Machine-learning estimates, not calculations

With surrogate r²SCAN+rVV10, we obtain for a film of fcc Ni (100) on cubic CdTe (100) (remark: this method failed a lab check: work of separation) a work of separation of 2.03 J/m².
With surrogate r²SCAN+rVV10, we obtain for a film of orthorhombic FeAl6 (111) on orthorhombic TiSi (001) a work of separation of 2.44 J/m².
With surrogate r²SCAN+rVV10, we obtain for a film of cubic Yb (111) on cubic Si (100) (remark: this method failed a lab check: work of separation) a work of separation of 2.95 J/m².
Calculations on a film of cubic HoTe (100) on hexagonal V2AlC (10-10) with surrogate r²SCAN+rVV10 yield a work of separation of 1.33 J/m².